Output of a DFT surrogate for materials that may not exist (not first-principles results)

With ML-r2SCAN+rVV10 shifted to the HSE06 gap, we obtain for monoclinic C12H16Ag3N16O2 (C2/m, No. 12) a long-wavelength refractive index of 1.87.
With ML-r2SCAN shifted to the HSE06 gap, we obtain for Ra2YTa3Nb4O21 (Cmc21) a long-wavelength refractive index of 2.14.
Calculations on trigonal VUCsCl6 (P312, No. 149) with ML-r2SCAN+U+rVV10 shifted to the HSE06 gap yield a long-wavelength refractive index of 1.67.
With ML-r2SCAN+rVV10 shifted to the HSE06 gap, we obtain for AgNbCl6 (R-3) a long-wavelength refractive index of 2.36.